Machine-learning estimates, not calculations

trigonal MgCl2(0001) covered by cubic BeSe(111)A / estimated r2SCAN+rVV10 / ideal work of separation 0.25 J/m²